1. Cu<sub>2</sub>Rh<sub>3</sub>HfS<sub>8</sub> (space group Pmna, No. 53), V<sub>Hf</sub><sup>0</sup>, Hf-rich: ML-r2SCAN defect formation enthalpy ΔH<sub>f</sub> 6.95 eV
2. C2/m MgV2O6(10-1) on P63/mmc MoTe2(0001): ML-r2SCAN+rVV10 with HSE06 band edges valence band offset E<sub>v</sub>(film) − E<sub>v</sub>(substrate) -3.21 eV
3. AlGe (space group C2/m), (110) surface: ML-r2SCAN work function Φ 4.50 eV
4. LaTi<sub>2</sub>Cu<sub>2</sub>Sb<sub>3</sub> (space group I4/mmm, No. 139): ML-r2SCAN+rVV10 predicted electronic band gap 0.00 eV